{"formula": "Sr₂CuH₅", "sg": "No. 40", "case": "at 300 K", "xc": "ML-r2SCAN meta-GGA", "median MFP of heat-carrying phonons [nm]": 28.5}
{"formula": "Sc₂S₃", "sg": "No. 60", "case": "at 300 K", "xc": "ML-r2SCAN+rVV10", "median MFP of heat-carrying phonons [nm]": 34.3}
{"formula": "Ca₄MnO₆", "sg": "No. 167", "case": "at 300 K", "xc": "ML-r2SCAN+U", "median MFP of heat-carrying phonons [nm]": 16.4}
{"formula": "Rb₃Sc₂Br₉", "sg": "No. 167", "case": "at 300 K", "xc": "ML-r2SCAN+rVV10", "median MFP of heat-carrying phonons [nm]": 2.47}